The following values are all machine-learning estimates of the named functional's results, rather than calculations or measurements. Some random noise has been added.

Note on the Mo_i defect added to a complex of one vacancy and three B on adjoining lattice sites in Si-I: trapping energy (energy released when the neutral cluster binds one more neutral interstitial) with ML-HSE is about 3.83 eV.
Entry for As on O's site next to W on Ti's site in tetragonal SrTiO3 (I4/mcm): ML-HSE binding energy (positive if they attract) (between neutral defects) = 1.09 eV.
[ML-HSE] The E_bind (positive = bound) for neutral defects for a defect pair of Ti at an interstitial site and W at an interstitial site in cubic SeZn is 2.1 eV.
Within the ML-HSE approximation, the E_bind for neutral pair from neutral constituents (isolated defects minus complex) for Bi on Zn's site next to interstitial Zn in zinc-blende ZnS (F-43m) takes the value 1.20 eV.
At the ML-HSE level, the incremental interstitial binding energy for one hafnium atom in an interstitial position held at the Mg4V cluster in diamond-cubic Ge (remark: all defects neutral) is about 2.08 eV.
System: copper(001)/silicon carbide (11-20) (4H structure) with 13.1 sulfur atoms per square nanometre between film and substrate (remark: this method failed its lab check); functional: ML-r2SCAN+rVV10; work of separation after relaxation: 1.8 J m-2.
Q: What is the ML-r²SCAN relaxed separation work for the vanadium(110)/sodium fluoride (001) (rock salt type) interface after the addition of carbon impurities at 9.6e14 cm⁻² (remark: not checked against measurements)? A: 0.31 J m-2.
Density functional theory with ML-r²SCAN puts the segregation energy (best interface site versus semiconductor bulk, negative values favour pile-up) for interstitial oxygen in the interfacial region of FeCo2Si (Heusler type)/silicon(110) (remark: an idealized interface) at about -0.33 eV.
Our ML-r2SCAN+rVV10 estimate of the impurity-modified work of separation for the CuZn(110)/Zr-terminated zirconium tin carbide (0001) (211 MAX type) interface with phosphorus at 8.2 atoms per nm² (remark: this method has passed no lab check, and failed one on pairs that react) is about 2.4 J m-2.
Method: ML-HSE; property: binding energy (positive if they attract) (between neutral defects); structure: La_{Ge}-Ti_{Ge} in diamond-cubic Ge (Fd-3m); value: 2.12 eV.
Our ML-HSE estimate of the total binding energy (neutral cluster relative to all its separate neutral parts, positive if bound) for a dopant-vacancy complex of composition Si2AsV in diamond-cubic Ge (Fd-3m) is about 1.5 eV.
